Neural-network predictions for possibly hypothetical materials

When F-43m LiAlSi(100) on P4/nmm AgLaOS(001) is calculated with ML-r²SCAN+rVV10 with HSE06 band edges, the Ev(LiAlSi) - Ev(AgLaOS) is 1.42 eV.

We ran ML-r²SCAN+rVV10 with HSE06 band edges on alumina(100) [C2/m]/gallium borate (10-11) [R-3c] and found that its Ev(Al2O3) - Ev(GaBO3) is 0.89 eV.

When MgB9N(0001) [R-3m]/potassium oxide (110) [Fm-3m] is calculated with ML-r²SCAN+rVV10 with HSE06 band edges, the Ev(MgB9N) - Ev(K2O) is 1.59 eV.

We ran ML-r²SCAN+rVV10 with HSE06 band edges on indium antimonide (110) [F-43m]/zirconium carbide (0001) [P63/mmc] and found that its Ev(InSb) - Ev(ZrC) is 0.44 eV.

When Ag2BaGeS4(001) [I-42m]/molybdenum ditelluride (0001) [P63/mmc] is calculated with ML-r²SCAN+rVV10 with HSE06 band edges, the Ev(Ag2BaGeS4) - Ev(MoTe2) is -0.08 eV.

When Ba4As2O(101) [I4/mmm]/calcium magnesium nitride (0001) [P-3m1] is calculated with ML-r²SCAN+rVV10 with HSE06 band edges, the Ev(Ba4As2O) - Ev(CaMg2N2) is 0.49 eV.

We ran ML-r²SCAN+rVV10 with HSE06 band edges on indium nitride (11-20) [P63mc]/germanium selenide (001) [Pnma] and found that its Ev(InN) - Ev(GeSe) is -1.12 eV.

When P-6c2 BaTiSi3O9(0001) on I222 Ag2BaSnS4(010) is calculated with ML-r²SCAN+rVV10 with HSE06 band edges, the Ev(BaTiSi3O9) - Ev(Ag2BaSnS4) is -3.15 eV.

When tungsten trioxide (001) [P4/nmm]/RbYS2(10-14) [R-3m] is calculated with ML-r²SCAN+rVV10 with HSE06 band edges, the Ev(WO3) - Ev(RbYS2) is -2.10 eV.

We ran ML-r²SCAN+rVV10 with HSE06 band edges on lanthanum oxyfluoride (100) [P4/nmm]/zirconia(110) [Fm-3m], coincidence cell 2 and found that its Ev(LaOF) - Ev(ZrO2) is -0.45 eV.

When titanium trisulfide (10-1) [P21/m]/calcium fluoride (111) [Fm-3m] is calculated with ML-r²SCAN+rVV10 with HSE06 band edges, the Ev(TiS3) - Ev(CaF2) is 4.57 eV.

We ran ML-r²SCAN+rVV10 with HSE06 band edges on Fm-3m SrF2(111) on R-3c TeO3(01-12) and found that its Ev(SrF2) - Ev(TeO3) is 0.65 eV.

When beryllium sulfide (110) [F-43m]/RbLuS2(0001) [R-3m] is calculated with ML-r²SCAN+rVV10 with HSE06 band edges, the Ev(BeS) - Ev(RbLuS2) is -3.42 eV.

We ran ML-r²SCAN+rVV10 with HSE06 band edges on magnesium silicide (111) [Fm-3m]/aluminum arsenide (110) [F-43m] and found that its Ev(Mg2Si) - Ev(AlAs) is 0.76 eV.

When aluminum nitride (11-20) [P63mc]/RbTbSe2(10-14) [R-3m], coincidence cell 2 is calculated with ML-r²SCAN+rVV10 with HSE06 band edges (remark: 4f levels left out), the Ev(AlN) - Ev(RbTbSe2) is -1.33 eV.

When manganese titanate (10-14) [R-3]/copper gallium diselenide (101) [I-42d] is calculated with ML-r²SCAN+rVV10 with HSE06 band edges, the Ev(MnTiO3) - Ev(CuGaSe2) is -1.56 eV.